Estimates for ideal, clean interfaces

Compound; Theory; Remark; W_sep [J/m^2]
cubic InP(110) on top of rhombohedral NaLuS₂(101̄4); estimated r2SCAN+rVV10; -; 0.6
CaF2-type NiSi₂(110) on top of cubic RhSi(110); estimated r2SCAN+rVV10; -; 2.36
orthorhombic CaBr₂(010) on top of orthorhombic PbCl₂(100); estimated r2SCAN+rVV10; -; 0.3
Fddd TiSi2(111) on Pm-3m HoTl(100); estimated r2SCAN+rVV10; -; 2.94
tetragonal TiSb₂(112) on top of cubic Laves phase YRh₂(111); estimated r2SCAN+rVV10; -; 3.38
B2 HoHg(100) on top of scheelite-type CaWO₄(001); estimated r2SCAN+rVV10; this method failed a lab check: work of separation; 2.4
Fm-3m Cu(100) on Pnnm OsP2(101); estimated r2SCAN+rVV10; this method failed a lab check: work of separation; 2.92
hexagonal Ti₃Se₄(101̄0) on top of β-DyH₂(111); estimated r2SCAN+rVV10; -; 1.42
Ca(111) on MgO(001) (rock salt structure); estimated r2SCAN+rVV10; this method failed a lab check: a work of adhesion's change between two substrates; 0.33
I4/mmm Y2BiO2(001) on I4/mcm TlInSe2(110); estimated r2SCAN+rVV10; this method failed a lab check: work of separation; 1.9
orthorhombic LaBO₃(011) on top of orthorhombic NdBO₃(011); estimated r2SCAN+rVV10; -; 2.16
cubic Laves phase LuIr₂(111) on top of hexagonal TaSi₂(101̄1); estimated r2SCAN+rVV10; -; 4.45
tetragonal TaO₂(100) on top of hexagonal Pt₂Ge(101̄1); estimated r2SCAN+rVV10; -; 1.37
I4/mmm NbGa3(112) on Fm-3m HoAs(100); estimated r2SCAN+rVV10; -; 1.51
InSe(0001) [P6₃/mmc] on top of monoclinic YTaO₄(010); estimated r2SCAN+rVV10; -; 0.32
orthorhombic Pd₇Se₄(110) on top of orthorhombic CuTe(001); estimated r2SCAN+rVV10; -; 0.88